Surrogate-model predictions

compound, method, remark, work of separation [J m⁻²]
R-3m Bi(0001) on Pbca PdS2(001), ML-predicted r2SCAN+rVV10, this method failed a lab check: work of separation, 0.4
hexagonal HfB2 (11-20) on a cubic BaO (100) substrate, ML-predicted r2SCAN+rVV10, this method failed a lab check: work of separation, 1.74
orthorhombic SrSn (010) on a rhombohedral BaSiF6 (11-20) substrate, ML-predicted r2SCAN+rVV10, this method failed a lab check: work of separation, 0.49
cubic TmAu (100) on a cubic Bi2Ir2O7 (100) substrate, ML-predicted r2SCAN+rVV10, -, 4.34
cubic Pt (111) on a tetragonal Ca4Sb2O (001) substrate, ML-predicted r2SCAN+rVV10, this method failed a lab check: work of separation, 2.05
cubic LuMg (100) on a cubic BaMoO3 (100) substrate, ML-predicted r2SCAN+rVV10, -, 3.16
cubic Ir (100) on a rhombohedral KErS2 (10-11) substrate, ML-predicted r2SCAN+rVV10, this method failed a lab check: work of separation, 1.54
cubic TiN (100) on a tetragonal TiGa3 (001) substrate, ML-predicted r2SCAN+rVV10, -, 1.78
cubic ZrN (100) on a tetragonal BaS3 (001) substrate, ML-predicted r2SCAN+rVV10, this method failed a lab check: work of separation, 1.39
P6/mmm ZrB2(10-11) on Fm-3m ThP(100), ML-predicted r2SCAN+rVV10, -, 2.1
Pm-3m VRh3(100) on Pm-3m Ni3Si(100), ML-predicted r2SCAN+rVV10, -, 5.19
cubic Pd (100) on a cubic LiAlGe (110) substrate, ML-predicted r2SCAN+rVV10, this method failed a lab check: work of separation, 3.62
P4/mbm V3B2(100) on P-421c Pd4Se(110), ML-predicted r2SCAN+rVV10, -, 5.04
cubic NdSb (100) on a monoclinic CuNbO3 (110) substrate, ML-predicted r2SCAN+rVV10, this method failed a lab check: work of separation, 1.46
cubic Mo3Ge (100) on a tetragonal Sr4P2O (001) substrate, ML-predicted r2SCAN+rVV10, this method failed a lab check: work of separation, 2.24
Fm-3m PaAs(100) on Pm-3m TiTc(100), ML-predicted r2SCAN+rVV10, -, 4.37
cubic NiMnSb (111) on a hexagonal Re (10-10) substrate, ML-predicted r2SCAN+rVV10, -, 4.02
trigonal PdTe2 (0001) on a tetragonal Hf3Si2 (110) substrate, ML-predicted r2SCAN+rVV10, -, 2.9
tetragonal MnPt (101) on a tetragonal CoSn2 (110) substrate, ML-predicted r2SCAN+rVV10, -, 2.73
rhombohedral Sr2NBr (0001) on a rhombohedral RbLuS2 (0001) substrate, ML-predicted r2SCAN+rVV10, -, 0.26
Fd-3m TiW(111) [bcc (111)] on Pm-3m TaIr3(100), ML-predicted r2SCAN+rVV10, -, 5.89
tetragonal NbAs (001) on a tetragonal In (101) substrate, ML-predicted r2SCAN+rVV10, -, 3.01
cubic ThN (100) on a hexagonal Mo2GaC (0001) substrate, ML-predicted r2SCAN+rVV10, -, 2.99
interface between Ag (001) and NbB (010), ML-predicted r2SCAN+rVV10, "this method has passed no lab check, and failed one on pairs that react", 2.76